Formula  Space group  Theory  Hole mass [m_e]
K2Mg2Be3F12  P2_13  ML-DFT-r2SCAN  33